copper (111) on a lithiophosphate-structured lithium phosphate (010) substrate
functional: ML-r2SCAN+rVV10 with HSE06 band edges
electron Schottky barrier: 4.43 eV

aluminum (111) on a Si-terminated X1 oxyorthosilicate-structured lanthanum oxyorthosilicate (010) substrate
functional: ML-r2SCAN+rVV10 with HSE06 band edges
electron Schottky barrier: 1.58 eV

Cr(110) on PbO(001) (litharge structure)
functional: ML-r2SCAN+rVV10 with HSE06 band edges
electron Schottky barrier: 0.54 eV

Fe(110) on LaScO3(001) (orthorhombic perovskite structure)
functional: ML-r2SCAN+rVV10 with HSE06 band edges
electron Schottky barrier: 1.89 eV

Ag(111) on NaTaO3(001) (orthorhombic perovskite structure)
functional: ML-r2SCAN+rVV10 with HSE06 band edges
electron Schottky barrier: 0.27 eV

Au(111) on TiO2-ended BaTiO3(001) (cubic perovskite structure)
functional: ML-r2SCAN+rVV10 with HSE06 band edges
electron Schottky barrier: 0.54 eV

sodium (110) on a rutile-structured zinc fluoride (100) substrate
functional: ML-r2SCAN+rVV10 with HSE06 band edges
electron Schottky barrier: 0.28 eV

CuAu (101) on a matlockite-structured lanthanum oxybromide (001) substrate
functional: ML-r2SCAN+rVV10 with HSE06 band edges
electron Schottky barrier: 1.77 eV

iron (110) on a Sr-terminated orthorhombic perovskite-structured strontium hafnate (101) substrate
functional: ML-r2SCAN+rVV10 with HSE06 band edges
electron Schottky barrier: 1.97 eV

CuAu (101) on an orthorhombic perovskite-structured lanthanum indate (100) substrate
functional: ML-r2SCAN+rVV10 with HSE06 band edges
electron Schottky barrier: 1.82 eV

In(101) on BeAl2O4(100) (olivine structure)
functional: ML-r2SCAN+rVV10 with HSE06 band edges
electron Schottky barrier: 4.50 eV

strontium (111) on a fluorite-structured barium fluoride (110) substrate
functional: ML-r2SCAN+rVV10 with HSE06 band edges
electron Schottky barrier: 1.38 eV

copper (111) on a cubic perovskite-structured potassium magnesium fluoride (110) substrate
functional: ML-r2SCAN+rVV10 with HSE06 band edges
electron Schottky barrier: 3.55 eV

aluminum (001) on a silica (0001) (quartz type) substrate
functional: ML-r2SCAN+rVV10 with HSE06 band edges
electron Schottky barrier: 2.34 eV

ruthenium (0001) on a zabuyelite-structured lithium carbonate (001) substrate
functional: ML-r2SCAN+rVV10 with HSE06 band edges
electron Schottky barrier: 4.07 eV

cerium (001) on a Sr-terminated orthorhombic perovskite-structured strontium stannate (010) substrate
functional: ML-r2SCAN+rVV10 with HSE06 band edges
electron Schottky barrier: -0.28 eV

gold (001) on a fluorite-structured thorium dioxide (111) substrate
functional: ML-r2SCAN+rVV10 with HSE06 band edges
electron Schottky barrier: 3.19 eV

lead (111) on a baryte-structured barium sulfate (100) substrate
functional: ML-r2SCAN+rVV10 with HSE06 band edges
electron Schottky barrier: 3.05 eV

rhodium (111) on a X1 oxyorthosilicate-structured lanthanum oxyorthosilicate (100) substrate
functional: ML-r2SCAN+rVV10 with HSE06 band edges
electron Schottky barrier: 3.17 eV

zinc (0001) on a fluorite-structured calcium fluoride (111) substrate
functional: ML-r2SCAN+rVV10 with HSE06 band edges
electron Schottky barrier: 3.68 eV

Os(0001) on Ta2O5(110) (B-type pentoxide structure)
functional: ML-r2SCAN+rVV10 with HSE06 band edges
electron Schottky barrier: 1.94 eV

beryllium (0001) on a monazite-structured lanthanum phosphate (010) substrate
functional: ML-r2SCAN+rVV10 with HSE06 band edges
electron Schottky barrier: 3.83 eV

Mg(0001) on SiC(11−20) (4H structure)
functional: ML-r2SCAN+rVV10 with HSE06 band edges
electron Schottky barrier: 1.48 eV

tantalum (110) on a scheelite-structured hafnium germanate (001) substrate
functional: ML-r2SCAN+rVV10 with HSE06 band edges
electron Schottky barrier: 1.85 eV

antimony (0001) on a spinel-structured zinc aluminate (001) substrate
functional: ML-r2SCAN+rVV10 with HSE06 band edges
electron Schottky barrier: 2.97 eV

titanium aluminide (101) on a K-terminated cubic perovskite-structured potassium magnesium fluoride (001) substrate
functional: ML-r2SCAN+rVV10 with HSE06 band edges
electron Schottky barrier: 3.34 eV

CoAl(110) on CaMoO4(112) (scheelite structure)
functional: ML-r2SCAN+rVV10 with HSE06 band edges
electron Schottky barrier: 0.65 eV

titanium aluminide (101) on a Pb-terminated tetragonal perovskite-structured lead titanate (100) substrate
functional: ML-r2SCAN+rVV10 with HSE06 band edges
electron Schottky barrier: 0.60 eV

bismuth (0001) on a molybdite-structured molybdenum trioxide (100) substrate
functional: ML-r2SCAN+rVV10 with HSE06 band edges
electron Schottky barrier: 0.43 eV

bismuth (0001) on a Hf-terminated orthorhombic perovskite-structured strontium hafnate (010) substrate
functional: ML-r2SCAN+rVV10 with HSE06 band edges
electron Schottky barrier: 3.12 eV

Na(110) on NaF(110) (rock salt structure)
functional: ML-r2SCAN+rVV10 with HSE06 band edges
electron Schottky barrier: 1.67 eV

rhodium (001) on a fluorite-structured cadmium fluoride (110) substrate
functional: ML-r2SCAN+rVV10 with HSE06 band edges
electron Schottky barrier: 0.87 eV